# Neural-network predictions for real and hypothetical materials

compound; symmetry; theory; band gap Eg including spin-orbit coupling (r2SCAN) [eV]
Ge14H6CuIr7; C2221; ML-r²SCAN+SOC; 0.29
monoclinic vanadium oxyphosphate (VPO5); No. 15; ML-r²SCAN+SOC; 1.46
AgNa5I6; C2/m; ML-r²SCAN+SOC; 3.39
monoclinic gadolinium tungsten nitride GdWN3; No. 11; ML-r²SCAN+SOC; 1.64